Y2RuGe2 (space group P4/mbm, no. 127) | ML-r²SCAN | log moment slope with log volume 3.49
La2Sc4CuAu (space group P31m, no. 157) | ML-r²SCAN | interband ε2 (0.75 eV) 53
Sc6MnPb2 (space group P-62m, no. 189) | ML-r²SCAN | Debye temperature 301 K
Zn10NiW3 (space group P2/m) | ML-r²SCAN | lowest plasma frequency 3.04 eV
ZnAl2SiN4 (space group Pmc21, no. 26) | ML-r²SCAN | net moment 0.000 μB per atom
Mo2N (space group P-31m) | ML-r²SCAN | vibrational free energy (298 K) 25 meV/atom
YReO3 (space group P63/mmc, no. 194) | ML-r2SCAN+U | elastic constant (C33) 313 GPa
KNaPtCuSn2 (space group P21/c, no. 14) | ML-r²SCAN | formation energy with spin-orbit coupling -0.32 eV/atom
Sr2AlCu2Zn (space group Ibam, no. 72) | ML-r²SCAN | sunlight absorbed by an opaque piece 31.5 %
CdAu2F8 (space group P21/c, no. 14), at 300 K | ML-r²SCAN | frequency below which heat is carried (90%) 106 cm-1
Mn2Cd6Ge3 (space group P-62m, no. 189) | ML-r²SCAN | hydrostatic bulk modulus 59 GPa
ZnCd4Si6Se14 (space group I-4, no. 82) | ML-r²SCAN | elastic constant (C13) 22 GPa
Ca4Pd3Bi8 (space group P-4m2, no. 115) | ML-r2SCAN+rVV10 | reflectance (450 nm) 42.1 %
Sc7C2Sb3 (space group Cmmm) | ML-r²SCAN | width of hyperbolic range 0.000 eV
Ca3Ga3TaSi2O14 (space group Cc, no. 9) | ML-r²SCAN | zero point energy 75 meV/atom
CrMg4Zn3Sn8Sb16 (space group I-4, no. 82) | ML-r2SCAN+rVV10 | size of the spin polarisation at Fermi level 63.1 %